formula, theory, remark, result
"a-Pb–Hf–O (27.1 at.% Pb, 15.3 at.% Hf and 57.6 at.% O)", ML-r²SCAN, a learned potential made the glass, static dielectric constant ε_0 21
"a-Si–Ta–Al–O–N (16.8 at.% Si, 15 at.% Ta, 3.9 at.% Al, 38.5 at.% O and 25.7 at.% N)", ML-r²SCAN, a learned potential made the glass, energy of formation -2.1 eV/atom